Estimated by a model fitted to DFT

Compound  Space group  System  Theory  Remark  Result
m-HfO₂  -  Si–Ba defect pair (SiO–BaHf)  ML-estimated HSE06  shallow levels aren't counted  ε(−4/−3) − Ev 4.33 eV
α-Al2O3  R-3c  Zr on Al's site next to interstitial F  ML-estimated HSE06  shallow levels aren't counted  ε(−1/0) − Ev 6.59 eV